The numbers that follow are not calculations or measurements: all are machine-learned estimates of what the specified method would give. Some random noise has been added.

The table lists the ML-r2SCAN+rVV10 work of separation (relaxed, with the impurity staying on whichever surface gives the lower energy) for Cd(0001) deposited over 6.2e14 atoms/cm² of Si on polar orthorhombic hafnia-type HfO2(110) (remark: this method failed a lab check: a work of adhesion's change between two substrates) as 0.9 J/m2.
With ML-r2SCAN+rVV10, the separation energy per unit area (after relaxation, impurity kept on the side that minimizes the energy) for Hf-ended aluminium diboride-type HfB2(0001) coated with Cu(111), with 7.8 atoms of B per square nanometre at the boundary (remark: this method has passed no lab check, and failed one on pairs that react) is 3.6 J/m².
[ML-r2SCAN] The relaxed work of separation (impurity left on the energetically preferred surface) for an interface holding an amount of B equivalent to 0.57 ML between In(101) and Mo2N(100) (anti-anatase structure) (remark: not checked against measurements) is 1.3 J/m².
For the NiGe/Si(110) interface with a single Al atom replacing Si (remark: an idealized interface), we find the ML-r2SCAN interfacial dopant segregation energy to be -1.4 eV.
Note on a pair of adjacent defects in quartz-type GeO2 comprising a single Ga atom replacing Ge and Pt at a site normally held by Ge: binding energy (neutral pair relative to its separate neutral parts, positive if bound) with ML-HSE06 is about 1.8 eV.
The table lists the ML-r2SCAN work of separation after relaxation for the Au(001)/CrB-type VB(111) stack with an amount of S equivalent to 2/3 ML between the layers (remark: not checked against measurements) as about 0.44 J/m².
Question: For the first-neighbour pair formed by interstitial Mn and Se occupying one O site in HfZrO4 (Pc), what is the pair binding strength (energy by which the neutral pair lies below its separate neutral constituents) in ML-HSE06? Answer: about 0.40 eV.
